Estimated by a model fitted to DFT

Calculations on the Cu_Hf-Be_Hf complex in HZO (space group #7) (ordered alloy phase) with ML-predicted hybrid DFT (HSE06) yield a binding energy (energy cost of separating the pair) for (Be_Hf–Cu_Hf)^{0} from Be_Hf^{0} + Cu_Hf^{0} of 1.64 eV.
Calculations on the Si_N-Fe_Ga complex in wurtzite gallium nitride (space group #186) with ML-hybrid DFT (HSE06) yield a binding energy (energy cost of separating the pair) for neutral defects of 0.96 eV.
Calculations on the F_i-Sn_Ge complex in germanium-I with ML-hybrid DFT (HSE06) yield a binding energy (energy cost of separating the pair) for (Sn_Ge–F_i)^{-1} from Sn_Ge^{0} + F_i^{-1} of -0.01 eV.
Calculations on the Be_i-C_O complex in ceria (CeO2) with ML-predicted hybrid DFT (HSE06) yield a binding energy (energy cost of separating the pair) for neutral defects of 2.7 eV.